# Properties predicted by machine learning for real and hypothetical materials

- junction between Al0.125Ga0.875Sb and In0.5Al0.1875Ga0.3125As0.8125Sb0.1875 (substrate: GaSb(001)): ML-HSE06 with spin–orbit coupling (remark: this method failed a lab check) electron barrier from the first layer into the second layer -0.66 eV
- In0.4375Ga0.5625As/In0.125Ga0.875As0.625P0.375 on GaAs(001): ML-HSE06 with spin–orbit coupling (remark: this method failed a lab check) electron barrier from the first layer into the second layer 0.41 eV
- junction between GaAs0.5Sb0.5 and GaAs (substrate: AlAs0.4375Sb0.5625(001)): ML-HSE06 with spin–orbit coupling (remark: this method failed a lab check) electron barrier from the first layer into the second layer -0.23 eV
- In0.1875Ga0.8125As0.0625Sb0.9375/InAs on GaSb(001): ML-HSE06 with spin–orbit coupling (remark: this method failed a lab check) electron barrier from the first layer into the second layer -0.73 eV
- junction between In0.3125Al0.6875As0.875Sb0.125 and In0.0625Al0.9375As (substrate: GaAs(001)): ML-HSE06 with spin–orbit coupling (remark: this method failed a lab check) electron barrier from the first layer into the second layer -0.06 eV
- junction between In0.8125Al0.1875As0.5P0.5 and AlAs0.5625Sb0.4375 (substrate: InAs0.375P0.625(001)): ML-HSE06 with spin–orbit coupling (remark: this method failed a lab check) electron barrier from the first layer into the second layer 0.56 eV
- junction between CdSe and In0.3125Ga0.6875As0.5P0.5 (substrate: Ge(110)): ML-HSE06 with spin–orbit coupling (remark: this method failed a lab check) electron barrier from the first layer into the second layer 0.55 eV
- Si0.71875Ge0.28125/Ge on InAs0.625P0.375(001): ML-HSE06 with spin–orbit coupling (remark: this method failed a lab check) electron barrier from the first layer into the second layer 0.23 eV
- Al0.4375Ga0.5625As0.5P0.5/Al0.25Ga0.75As on Al0.3125Ga0.6875As(001): ML-HSE06 with spin–orbit coupling (remark: this method failed a lab check) electron barrier from the first layer into the second layer 0.03 eV
- junction between GaAs and GaP0.5Sb0.5 (substrate: AlP0.75Sb0.25(001)): ML-HSE06 with spin–orbit coupling (remark: this method failed a lab check) electron barrier from the first layer into the second layer 0.31 eV
- junction between In0.1875Ga0.8125As and Ge (substrate: AlAs(001)): ML-HSE06 with spin–orbit coupling (remark: this method failed a lab check) electron barrier from the first layer into the second layer 0.18 eV
- junction between In0.0625Al0.6875Ga0.25As0.75Sb0.25 and AlAs (substrate: In0.8125Ga0.1875As(110)): ML-HSE06 with spin–orbit coupling (remark: this method failed a lab check) electron barrier from the first layer into the second layer -0.02 eV
- junction between Si0.21875Ge0.78125 and AlAs (substrate: GaAs(001)): ML-HSE06 with spin–orbit coupling (remark: this method failed a lab check) electron barrier from the first layer into the second layer -0.04 eV
- GaAs0.875Sb0.125/In0.3125Ga0.6875As0.125P0.875 on AlAs0.5P0.5(001): ML-HSE06 with spin–orbit coupling (remark: this method failed a lab check) electron barrier from the first layer into the second layer 0.20 eV
- junction between CdSe0.375Te0.625 and InAs0.625P0.375 (substrate: CdTe(001)): ML-HSE06 with spin–orbit coupling (remark: this method failed a lab check) electron barrier from the first layer into the second layer -0.65 eV
- junction between In0.625Al0.25Ga0.125As and GaAs0.4375Sb0.5625 (substrate: InP(001)): ML-HSE06 with spin–orbit coupling (remark: this method failed a lab check) electron barrier from the first layer into the second layer 0.32 eV